Rough figures, taken from calculations and perturbed at random

approximate hybrid DFT (HSE06) run on alpha-quartz SiO2, defect pair of Zr replacing Si and an O vacancy (remark: Zr_Si–v_O(+2) may not be converged) finished: binding energy (positive if they attract) (Zr_Si(0) + v_O(+2) → Zr_Si–v_O(+2)) = 1.93 eV
approximate hybrid DFT (HSE06) run on β-Ga2O3, defect pair of C replacing O and Hf replacing Ga (remark: C_O–Hf_Ga(+5) may not be converged; the host may rearrange around C_O–Hf_Ga(+5)) finished: binding energy (positive if they attract) (C_O(+4) + Hf_Ga(+1) → C_O–Hf_Ga(+5)) = -2.07 eV
approximate hybrid DFT (HSE06) run on zinc-blende SiC, defect pair of B replacing Si and a C vacancy finished: binding energy (positive if they attract) (B_Si(-1) + v_C(+2) → B_Si–v_C(+1)) = 1.85 eV
approximate hybrid DFT (HSE06) run on monoclinic ZrO2, defect pair of Ge replacing Zr and Sr replacing Zr (remark: the host may rearrange around Ge_Zr–Sr_Zr(0); the host may rearrange around Sr_Zr(0)) finished: binding energy (positive if they attract) (between neutral defects) = 1.53 eV
approximate hybrid DFT (HSE06) run on GaAs, defect pair of C replacing As and a Li interstitial defect finished: binding energy (positive if they attract) (between neutral defects) = 1.58 eV
approximate hybrid DFT (HSE06) run on ordered Hf0.5Zr0.5O2 [Pc, #7], defect pair of Sc replacing Hf and an O vacancy, long-range-ordered alloy finished: binding energy (positive if they attract) (Sc_Hf(0) + v_O(+2) → Sc_Hf–v_O(+2)) = 0.45 eV
approximate hybrid DFT (HSE06) run on Si, defect pair of substitutional As and a native Si interstitial finished: binding energy (positive if they attract) (Fermi level at the valence band's top) = -0.54 eV
approximate hybrid DFT (HSE06) run on alpha-Al2O3 [R-3c], Ca on Al's site next to N on O's site (remark: the host may rearrange around Ca_Al–N_O(+2)) finished: binding energy (positive if they attract) (Ca_Al(0) + N_O(+2) → Ca_Al–N_O(+2)) = 3.09 eV
approximate hybrid DFT (HSE06) run on GaN, defect pair of O replacing N and Sc replacing Ga finished: binding energy (positive if they attract) (between neutral defects) = -0.16 eV
approximate hybrid DFT (HSE06) run on HfSiO4 [I4_1/amd, #141], defect pair of Y replacing Hf and an O vacancy finished: binding energy (positive if they attract) (Y_Hf(-1) + v_O(-1) → Y_Hf–v_O(-2)) = -0.53 eV
approximate hybrid DFT (HSE06) run on hexagonal La2O3 [P-3m1, #164], defect pair of Si replacing La and an O vacancy (remark: the host may rearrange around Si_La–v_O(-3)) finished: binding energy (positive if they attract) (Si_La(-1) + v_O(-2) → Si_La–v_O(-3)) = 1.16 eV
approximate hybrid DFT (HSE06) run on polar orthorhombic HfO2 [Pca2_1, #29], defect pair of N replacing O and Ti replacing Hf finished: binding energy (positive if they attract) (between neutral defects) = 0 eV
approximate hybrid DFT (HSE06) run on wurtzite ZnO [P63mc], Sn on Zn's site next to a vacancy of O (remark: Sn_Zn–v_O(+4) may not be converged) finished: binding energy (positive if they attract) (Sn_Zn(+2) + v_O(+2) → Sn_Zn–v_O(+4)) = -2.06 eV
approximate hybrid DFT (HSE06) run on rutile SnO2, defect pair of Sb replacing Sn and Zn replacing Sn finished: binding energy (positive if they attract) (between neutral defects) = 2.84 eV
approximate hybrid DFT (HSE06) run on ZnTe, defect pair of Al replacing Zn and a Te vacancy (remark: the host may rearrange around Al_Zn–v_Te(0); Al_Zn–v_Te can rearrange into a lower defect; v_Te can rearrange into a lower defect) finished: binding energy (positive if they attract) (between neutral defects) = 1.08 eV
approximate hybrid DFT (HSE06) run on α-quartz GeO2 [P3_121, #152], defect pair of a Ge vacancy and a H interstitial defect (remark: v_Ge–H_i(+1) can rearrange into a lower defect; v_Ge–H_i can rearrange into a lower defect; v_Ge can rearrange into a lower defect) finished: binding energy (positive if they attract) (v_Ge(0) + H_i(+1) → v_Ge–H_i(+1)) = 1.49 eV
approximate hybrid DFT (HSE06) run on ZnSe, defect pair of N replacing Se and a Se vacancy finished: binding energy (positive if they attract) (between neutral defects) = 0.92 eV
approximate hybrid DFT (HSE06) run on rutile TiO2 [P42/mnm], vacancy of O next to a vacancy of O (remark: sensitive to the host's soft mode; v_O–v_O(+4) may not be converged) finished: binding energy (positive if they attract) (v_O(+2) + v_O(+2) → v_O–v_O(+4)) = 0.16 eV
approximate hybrid DFT (HSE06) run on c-In2O3, defect pair of F replacing O and Sn replacing In finished: binding energy (positive if they attract) (Fermi level at the host's own trapped hole's level) = -0.66 eV
approximate hybrid DFT (HSE06) run on 2H-WSe2 [P6_3/mmc, #194], defect pair of Nb replacing W and a W vacancy finished: binding energy (positive if they attract) (between neutral defects) = 0.7 eV
approximate hybrid DFT (HSE06) run on α-SnO [P4/nmm, #129], defect pair of Na replacing Sn and a Sn vacancy finished: binding energy (positive if they attract) (Fermi level at mid-gap) = -0.46 eV
approximate hybrid DFT (HSE06) run on zinc-blende InP [F-43m], S on P's site next to a vacancy of In (remark: S_P–v_In(+1) can rearrange into a lower defect; S_P–v_In can rearrange into a lower defect; v_In(0) can rearrange into a lower defect; the host may rearrange around v_In(0); v_In can rearrange into a lower defect) finished: binding energy (positive if they attract) (S_P(+1) + v_In(0) → S_P–v_In(+1)) = 0.23 eV
approximate hybrid DFT (HSE06) run on CdTe, defect pair of a Cd vacancy and a Te vacancy finished: binding energy (positive if they attract) (v_Cd(-2) + v_Te(+2) → v_Cd–v_Te(0)) = 1.59 eV
approximate hybrid DFT (HSE06) run on bixbyite Sc2O3, defect pair of N replacing O and a Sc vacancy finished: binding energy (positive if they attract) (between neutral defects) = 4.63 eV
approximate hybrid DFT (HSE06) run on rhombohedral LaAlO3 [R-3c, #167], defect pair of Ca replacing La and Ca replacing La finished: binding energy (positive if they attract) (Ca_La(0) + Ca_La(+1) → Ca_La–Ca_La(+1)) = 0.16 eV
approximate hybrid DFT (HSE06) run on InGaZnO4 [P2/m, #10], defect pair of N replacing O and N replacing O, long-range-ordered alloy finished: binding energy (positive if they attract) (N_O(0) + N_O(+1) → N_O–N_O(+1)) = 1.99 eV
approximate hybrid DFT (HSE06) run on 2H-MoS2, defect pair of Cl replacing S and Re replacing Mo (remark: the donor level of Re_Mo is probably too deep) finished: binding energy (positive if they attract) (between neutral defects) = 0.3 eV
approximate hybrid DFT (HSE06) run on zinc-blende GaP [F-43m], Si on Ga's site next to interstitial H finished: binding energy (positive if they attract) (Fermi level at the conduction band's bottom) = 0.95 eV